A fitted model's guesses for possibly hypothetical materials (not first-principles results)

- ZnBiO2Br (space group P2_1/m), at 300 K: ML-r2SCAN median relaxation time of heat-carrying phonons 9 ps